Machine-learning estimates, not calculations

3C-SiC, niobium interstitial migration, q=+3 / ML-estimated DFT (r2SCAN) / migration barrier 2.52 eV